ML estimates for possibly hypothetical materials (not calculations).

When La6Nb4GeSe13 in C2/m is calculated with ML-r²SCAN+rVV10, the interband contribution to ε2 at 1.5 eV is 4.77.

We ran ML-r²SCAN on orthorhombic MnIr2As in No. 71 and found that its interband contribution to ε2 at 1.5 eV is 21.0.

We ran ML-r²SCAN on orthorhombic ScTiB4 in No. 71 and found that its interband contribution to ε2 at 1.5 eV is 12.8.

We ran ML-r²SCAN on tetragonal Y2MgRu3Co4 in No. 115 and found that its interband contribution to ε2 at 1.5 eV is 33.8.

We ran ML-r²SCAN on DyCd2 in P6/mmm and found that its interband contribution to ε2 at 1.5 eV is 18.8.

We ran ML-r²SCAN on orthorhombic ZrInSi in No. 63 and found that its interband contribution to ε2 at 1.5 eV is 20.6.

We ran ML-r²SCAN on orthorhombic K2GaN in No. 38 and found that its interband contribution to ε2 at 1.5 eV is 2.72.

When cubic Gd3LaO in No. 221 is calculated with ML-r²SCAN, the interband contribution to ε2 at 1.5 eV is 24.6.

We ran ML-r²SCAN+rVV10 on monoclinic In3Se2Te2 in No. 12 and found that its interband contribution to ε2 at 1.5 eV is 5.17.

We ran ML-r²SCAN on hexagonal La2CoNi6PtRh4 in No. 187 and found that its interband contribution to ε2 at 1.5 eV is 35.8.

When tetragonal Zr3IrPd2Ca3 in No. 87 is calculated with ML-r²SCAN, the interband contribution to ε2 at 1.5 eV is 20.6.

We ran ML-r²SCAN on rhombohedral Ca4IrPt2Ag in No. 166 and found that its interband contribution to ε2 at 1.5 eV is 27.5.

We ran ML-r²SCAN+rVV10 on Pd3GeBi in C2/m and found that its interband contribution to ε2 at 1.5 eV is 26.8.

When rhombohedral SrY3Ir8 in No. 160 is calculated with ML-r²SCAN, the interband contribution to ε2 at 1.5 eV is 53.7.

When orthorhombic Ta3In10Ag4Mo2Pd2 in No. 65 is calculated with ML-r²SCAN, the interband contribution to ε2 at 1.5 eV is 29.1.

When hexagonal Ca2LaNi6Cu9 in No. 191 is calculated with ML-r²SCAN, the interband contribution to ε2 at 1.5 eV is 23.3.

When tetragonal ThNi2Ge2 in No. 139 is calculated with ML-r²SCAN, the interband contribution to ε2 at 1.5 eV is 13.0.

When orthorhombic La2Ni4Al3 in No. 64 is calculated with ML-r²SCAN, the interband contribution to ε2 at 1.5 eV is 25.0.

We ran ML-r²SCAN on orthorhombic Ba6Hf3Al14Pd3Ru6 in No. 74 and found that its interband contribution to ε2 at 1.5 eV is 19.3.

We ran ML-r²SCAN on triclinic Ta3Fe3CuPd in No. 1 and found that its interband contribution to ε2 at 1.5 eV is 32.8.

When tetragonal HfV5W4 in No. 123 is calculated with ML-r²SCAN, the interband contribution to ε2 at 1.5 eV is 26.5.

We ran ML-r²SCAN on rhombohedral SrSc6Co6Ir in No. 148 and found that its interband contribution to ε2 at 1.5 eV is 22.7.

When tetragonal TaMn2Co5 in No. 139 is calculated with ML-r²SCAN, the interband contribution to ε2 at 1.5 eV is 30.2.

We ran ML-r²SCAN+rVV10 on monoclinic Cu8Sn2Po3Bi4Sb4Te3 in No. 10 and found that its interband contribution to ε2 at 1.5 eV is 31.7.